{"formula": "Ba2Mg9S15Sr4", "sg": "P4/nnc, No. 126", "xc": "ML-r2SCAN meta-GGA", "high-frequency dielectric constant ε∞ (r2SCAN)": 4.4}
{"formula": "FrGdO8W2", "sg": "C2/c, No. 15", "xc": "ML-r2SCAN+U and HSE06", "high-frequency dielectric constant ε∞": 4.0}
{"formula": "Cd2LaNa10O12", "sg": "P-1, No. 2", "xc": "ML-r2SCAN+U and HSE06", "high-frequency dielectric constant ε∞": 3.1}
{"formula": "Sc3Nb5V3Ni6O30", "sg": "C2/m", "xc": "ML-HSE06 hybrid DFT", "high-frequency dielectric constant ε∞": 5.1}
{"formula": "CrLaO6Sb", "sg": "Cc, No. 9", "xc": "ML-r2SCAN meta-GGA", "high-frequency dielectric constant ε∞ (r2SCAN)": 4.8}
{"formula": "FeGa2In2NO7Zn", "sg": "P3m1, No. 156", "xc": "ML-HSE06 hybrid DFT", "high-frequency dielectric constant ε∞": 4.3}
{"formula": "ordered Al0.25Ga1.75ZnTe4", "sg": "C2/c, No. 15", "xc": "ML-r2SCANh", "high-frequency dielectric constant ε∞": 8}
{"formula": "Be3NiS4", "sg": "P-43m", "xc": "ML-r2SCAN meta-GGA", "high-frequency dielectric constant ε∞ (r2SCAN)": 6.5}
{"formula": "Ca4O6Pd", "sg": "R-3c, No. 167", "xc": "ML-HSE06 hybrid DFT", "high-frequency dielectric constant ε∞": 4.3}
{"formula": "Na10Ag5As3P2S20", "sg": "P21", "xc": "ML-r2SCAN meta-GGA", "high-frequency dielectric constant ε∞ (r2SCAN)": 4.8}
{"formula": "CuGaLa2S5", "sg": "Cmc21, No. 36", "xc": "ML-HSE06 hybrid DFT", "high-frequency dielectric constant ε∞": 7.0}
{"formula": "Al4Ba3F2O10Sr2", "sg": "Cm, No. 8", "xc": "ML-HSE06 hybrid DFT", "high-frequency dielectric constant ε∞": 2.9}